Properties predicted by machine learning

When the (01-15) surface of KGdS2 (R-3m) (from the bulk band edges) is calculated with ML-r2SCAN, the ionization potential is 5.00 eV.
When the (10-12) surface of InBiO3 (P63/mmc) (from the bulk band edges) is calculated with ML-r2SCAN, the ionization potential is 6.19 eV.
We ran ML-r²SCAN+U on a (001)-oriented surface of Mn16TiSi15O48 (P1) (from the bulk band edges) and found that its ionization potential is 5.58 eV.
When a (110)-oriented surface of zinc tantalum oxide Zn3Ta2O8 (C2/c) (from the bulk band edges) is calculated with ML-r2SCAN, the ionization potential is 7.76 eV.
When a (011)-oriented surface of Ca(H2PF4)2·H2F (P-1) (from the bulk band edges) is calculated with ML-r²SCAN+rVV10, the ionization potential is 7.27 eV.
We ran ML-r2SCAN on a (001)-oriented surface of zinc vanadium oxide ZnV2O6 (P2_1/c) (from the bulk band edges) and found that its ionization potential is 8.03 eV.
When a (01-15)-oriented surface of rubidium chromium telluride RbCrTe2 (R-3m) (from the bulk band edges) is calculated with ML-r²SCAN+rVV10, the ionization potential is 3.83 eV.
We ran ML-r2SCAN on a (01-18)-oriented surface of barium gallium nitride Ba3GaN3 (R-3c) (from the bulk band edges) and found that its ionization potential is 2.12 eV.
When a (010)-oriented surface of NaCaAsO4 (Pnma) (from the bulk band edges) is calculated with ML-HSE06, the ionization potential is 7.29 eV.
When the (11-20) surface of ZrTe2S (R-3c) (from the bulk band edges) is calculated with ML-r²SCAN+rVV10, the ionization potential is 5.01 eV.
When a (111)-oriented surface of Li3Be3As2P (Cmme) (from the bulk band edges) is calculated with ML-HSE06, the ionization potential is 4.14 eV.
When a (0001)-oriented surface of strontium niobium oxide Sr5Nb4O15 (P-3c1) (from the bulk band edges) is calculated with ML-r2SCAN, the ionization potential is 5.61 eV.
When the (01-12) surface of Li4Mg2SiSe2 (P-3m1) (from the bulk band edges) is calculated with ML-r2SCAN, the ionization potential is 3.28 eV.
When a (001)-oriented surface of Tl2As2SnS4 (Fddd) (from the bulk band edges) is calculated with ML-r²SCAN+rVV10, the ionization potential is 4.67 eV.
When a (012)-oriented surface of Cu2Si3O7 (P2_1/m) (from the bulk band edges) is calculated with ML-HSE06, the ionization potential is 6.80 eV.
We ran ML-r2SCAN on a (01-1)-oriented surface of C10H8O5 (P-1) (from the bulk band edges) and found that its ionization potential is 5.78 eV.